Estimated by a model fitted to DFT

compound  functional  remark  work of separation W_sep [J/m²]
I41/amd ThSiO4(110) on Pnma SrCaGe(100)  ML-r2SCAN+rVV10  -  0.83
cubic Au (111) grown on tetragonal Nb5Si3 (100)  ML-r2SCAN+rVV10  -  3.44
cubic ScSe (100) grown on tetragonal Gd2BiO2 (001)  ML-r2SCAN+rVV10  -  1.71
P-62m TaN(10-10) on Fm-3m AgCl(100)  ML-r2SCAN+rVV10  this method failed a lab check: work of separation  2
trigonal BeF2 (10-10) grown on cubic RuSi (110)  ML-r2SCAN+rVV10  -  0.48
cubic Nb3Te (100) grown on cubic ScSe (100)  ML-r2SCAN+rVV10  -  1.76
rhombohedral YI3 (0001) grown on rhombohedral RbNdO2 (0001)  ML-r2SCAN+rVV10  -  0.24
tetragonal TiAl (110) grown on tetragonal NbIr (101)  ML-r2SCAN+rVV10  -  3.92
MgF2 (101)/Pd (001) interface  ML-r2SCAN+rVV10  this method failed a lab check: a work of adhesion's change between two substrates  0.61
cubic BAs (100) grown on trigonal Ba3MgNb2O9 (11-20)  ML-r2SCAN+rVV10  -  1.71
tetragonal Ca3BN3 (110) grown on orthorhombic SrCaSi (001)  ML-r2SCAN+rVV10  -  1.31
trigonal Ti3O (0001) grown on hexagonal Ni3N (0001)  ML-r2SCAN+rVV10  -  6.24